Surrogate-model predictions

ML-estimated r²SCAN+rVV10 predicts that Pm-3m VRh3(100) on C2/m TaSb2(001) has an ideal work of separation (W_sep) of 4.44 J/m².
ML-estimated r²SCAN+rVV10 predicts that thortveitite-type In2Si2O7 (110) with a body-centered cubic V (100) overlayer (remark: this method failed a lab check: work of separation) has an ideal work of separation (W_sep) of 2.93 J/m².